{"compound": "(001) PrPd5Mo2 surface", "space_group": "I4/mmm, No. 139", "method": "ML-r2SCAN", "adsorption energy of F by r2SCAN [eV]": -2.07}
{"compound": "P63/mmc SrAgP(10-10) on R-3c Al2O3(0001)", "method": "ML-r2SCAN+rVV10 with HSE06 band edges", "valence offset (film less substrate) [eV]": 4.44}